Neural-network predictions (not calculations):

1. ordered BiTe0.5S2.5 (space group Cmcm): ML-r2SCAN+rVV10 shifted to the HSE06 gap α_dir(589 nm) 27 per μm
2. MgIn2Ga3S7 (space group P-62m): ML-r2SCAN+rVV10 shifted to the HSE06 gap α_dir(589 nm) 1 per μm
3. ordered Cs0.25Rb0.75LiSF6 (space group I-4m2): ML-r2SCAN shifted to the HSE06 gap α_dir(589 nm) 0 per μm
4. CrCl (space group Pa-3): ML-r2SCAN shifted to the HSE06 gap α_dir(589 nm) 2 per μm
5. K2La2As2H4O11 (space group Cmc21): ML-r2SCAN shifted to the HSE06 gap α_dir(589 nm) 0 per μm
6. C33H34BLiN2O6 (space group P1): ML-r2SCAN+rVV10 shifted to the HSE06 gap α_dir(589 nm) 0 per μm
7. C10H10AuBr5P2 (space group Ibam): ML-r2SCAN+rVV10 shifted to the HSE06 gap α_dir(589 nm) 0 per μm
8. CuMg30BaO32 (space group P4/mmm): ML-r2SCAN shifted to the HSE06 gap α_dir(589 nm) 0 per μm
9. BiScTl2O6 (space group P1): ML-r2SCAN shifted to the HSE06 gap + spin-orbit coupling α_dir(589 nm) 1 per μm
10. Sm2H6FN5O4 (space group P-1): ML-r2SCAN+rVV10 shifted to the HSE06 gap α_dir(589 nm) 0 per μm
11. Sr2Ca2Nd4Ta2O15 (space group Cmcm): ML-r2SCAN shifted to the HSE06 gap α_dir(589 nm) 0 per μm
12. MgCrTi(PO4)2F2 (space group P-1): ML-r2SCAN+U shifted to the HSE06 gap α_dir(589 nm) 0 per μm
13. SrMgB2O5 (space group C2): ML-r2SCAN shifted to the HSE06 gap α_dir(589 nm) 0 per μm
14. NaHIBr (space group Cm): ML-r2SCAN+rVV10 shifted to the HSE06 gap α_dir(589 nm) 0 per μm
15. BaCa2MgTe2Se2 (space group P1): ML-r2SCAN+rVV10 shifted to the HSE06 gap α_dir(589 nm) 0 per μm
16. Cs2MoCl5F (space group I4mm): ML-r2SCAN+U+rVV10 shifted to the HSE06 gap α_dir(589 nm) 0 per μm